Surrogate-model predictions

surrogate HSE06 run on low quartz (silica), Ga incorporated on the Si sublattice neighboring P incorporated on the O sublattice (GaSi–PO) (remark: shallow levels aren't counted) finished: E_CBM - E(-1/-2) = 2.29 eV
surrogate HSE06 run on sinoite (disilicon dinitride oxide), N antisite on the O site neighboring Be at an interstitial site (N_{O}–Beᵢ) finished: binding energy for N_{O}⁻¹ + Beᵢ⁺² ⇌ (N_{O}-Beᵢ)⁺¹ (> 0 is attractive) = 3.18 eV